Estimates, from a fitted model

For each compound: ML-estimated direct gap E_g^d [eV]; ML-estimated elastic modulus [GPa]; ML-estimated average atomic volume [Å³/atom]
triclinic OsP4Sn4 (P1): 1.16 120 21.5
LaMoN3: 1.91 190 12.87
Co2O11Te4: 3.09 66 14.23
AgEr0.98Sn0.02O2: 4.06 100 15.81
AgSe3SrY: 2.45 68 25.3
CdYCuSe3: 2.01 58 23.9
orthorhombic Sn0.86In0.14S (Pnma): 1.34 47 24.6
Mn2Mo2N19V9: 1.17 190 11.40
Cs2Ag0.9Na0.1BiBr6: 2.55 23 36.2
CrGaS3: 2.18 67 20.1
Bi2Te0.46S2.54: 0.79 50 27.0
GeS0.85Se0.15: 1.53 53 21.0
Sr0.7Ca0.3S: 4.63 90 25.9
BaS0.05Te3.95O9: 4.06 52 16.51
Sn0.8Ge0.2S: 1.37 46 23.9
IrP3Pb3: 0.56 90 22.6